## Fe(SCAs)$_2$ (C2/m)
ML-r2SCAN+rVV10 results
electron effective mass m*: 1.09 m_e

## C16H10O5 (P21), C and H on each other's sites, charge: 0
ML-DFT (r2SCAN) results
antisite pair formation energy (nearby sites): 0.96 eV

## NdBe$_{13}$Zn$_6$Pd$_3$ (I4/mmm), $\mathrm{Va_{Zn}}$ migration, path: the easiest
ML-r2SCAN+rVV10 on a learned potential's paths results
barrier height for migration: 0.93 eV

## AuC12F23 (P1)
ML-r2SCANh results
electronic dielectric constant: 2.09